# Values estimated by a neural network for possibly hypothetical materials (not calculations)

Ac₂MgGeO₆ (space group #148) was studied in ML-DD-r²SCANH with spin-orbit coupling, where its estimated energy band gap equals 7.12 eV.